Machine-learning estimates for possibly hypothetical materials (not simulated directly)

We ran ML-r2SCAN+rVV10 on BaNaP (barium sodium phosphide) (P6₃/mmc) and found that its effective mass of holes is 0.53 m0. We ran ML-r2SCAN meta-GGA on CsAcW₂O₈ (cesium actinium tungsten oxide) (P-3m1) and found that its effective mass of holes is 5.4 m0.